Machine-learning estimates, not calculations

beta-Si3N4, C_N substitution next to C at a Si site / ML-estimated HSE06 (remark: shallow levels aren't counted) / E(+1/0) − E_VBM 1.88 eV
bulk hexagonal BN, nearest-neighbour pair of a single Ti atom replacing B and an empty B lattice site / surrogate HSE06 (remark: shallow levels aren't counted) / +1/0 ionization level above the VBM 0.95 eV
monoclinic HfO2, Hf monovacancy with one Ba atom in place of a host Hf atom as its nearest neighbour / ML-predicted HSE06 (remark: shallow levels aren't counted) / 0/-2 level relative to the VBM 1.79 eV
β-Ga2O3, O_Ga-V_Ga pair / ML-estimated HSE06 (remark: shallow levels aren't counted) / ε(+1/0) above the valence band maximum 1.26 eV
wurtzite AlN, one Co atom in an interstitial position immediately neighbouring a single O interstitial / ML-HSE06 (remark: shallow levels aren't counted) / +2/+1 ionization level above the VBM 1.31 eV
wurtzite GaN, Sc at a Ga site beside Mo substituting for Ga / ML-estimated HSE06 (remark: shallow levels aren't counted) / ε(+1/0) − E_V 2.49 eV
zinc-blende ZnSe in F-43m, complex of a Se vacancy and a Be_i interstitial / ML-HSE06 (remark: shallow levels aren't counted) / transition level above valence band (+4/+2) 0.23 eV
diamond cubic Si in Fd-3m, S on Si's site next to interstitial vanadium (V, which isn't a vacancy) / surrogate HSE06 (remark: shallow levels aren't counted) / double donor level (+2/+1) above Ev 0.04 eV